Compound; Symmetry; Case; Method; E_form [eV]
Ti3Bi2; P4/m; neutral Bi vacancy, Bi-rich; ML-r²SCAN; 2.7
rhombohedral Ni4PtCu2Al; R-3m, no. 166; neutral V_Pt defect, Pt-rich conditions; ML-r²SCAN; 2.1
tetragonal LiGaTe2 (lithium gallium ditelluride); I-42d, no. 122; neutral V_Li defect, Li-rich conditions; ML-r²SCAN; 2.5
tetragonal Nb4VRu; P4/mmm, no. 123; neutral v_V defect, V-rich conditions; ML-r²SCAN; 2.6
V3Sn3Sb2Te5At2; P21/c; neutral Sn vacancy, Sn-rich; ML-r2SCAN+rVV10; 0.9
tetragonal WVSi; P4/mmm, no. 123; neutral v_V defect, V-rich conditions; ML-r²SCAN; 2.4
orthorhombic Ba4Ag4Al2Te9; Pbam, no. 55; neutral V_Te defect, Te-rich conditions; ML-r2SCAN+rVV10; 2.2
Hf2Mo2C3; P21/c; neutral C vacancy, C-rich; ML-r²SCAN; 1.4
monoclinic Ca11LaHg10As9Se9; Cm, no. 8; neutral V_Se defect, Se-rich conditions; ML-r2SCAN+rVV10; 3.7
monoclinic Rb3CeSb2Se6; C2/m, no. 12; neutral V_Se defect, Se-rich conditions; ML-r2SCAN+rVV10; 2.7
orthorhombic Sn4Ge; Imma, no. 74; neutral V_Ge defect, Ge-rich conditions; ML-r²SCAN; 1.7
monoclinic LiV3Mo6S12; C2/m, no. 12; neutral v_V defect, V-rich conditions; ML-r²SCAN; 2.3
tetragonal Fe3B2Mo3N8; P4/mmm, no. 123; neutral V_N defect, N-rich conditions; ML-r²SCAN; 0.7
orthorhombic AuSn; Pnma, no. 62; neutral V_Sn defect, Sn-rich conditions; ML-r²SCAN; 0.6
Si3CrS6; R-3; neutral S vacancy, S-rich; ML-r²SCAN; 2.5
orthorhombic La6AgGa5; Immm, no. 71; neutral V_Ag defect, Ag-rich conditions; ML-r²SCAN; 0.6
cubic Zr12Sc12In2Ga3Fe6; Im-3, no. 204; neutral V_Sc defect, Sc-rich conditions; ML-r²SCAN; 1.7
PtCuGe; F-43m; neutral Cu vacancy, Cu-rich; ML-r²SCAN; 0.4
orthorhombic GeSe2 (germanium(IV) selenide); Fdd2, no. 43; neutral V_Ge defect, Ge-rich conditions; ML-r2SCAN+rVV10; 1.8
monoclinic ScGa3N4; Cm, no. 8; neutral V_N defect, N-rich conditions; ML-r²SCAN; 3.4
tetragonal Y2MgGe2; P4/mbm, no. 127; neutral V_Ge defect, Ge-rich conditions; ML-r²SCAN; 2.7
orthorhombic CaNiGe; Pnma, no. 62; neutral V_Ca defect, Ca-rich conditions; ML-r²SCAN; 2.6
orthorhombic MgZnGa; Pnma, no. 62; neutral V_Zn defect, Zn-rich conditions; ML-r²SCAN; 0.6
YIn3S6; R3; neutral S vacancy, S-rich; ML-r²SCAN; 2.6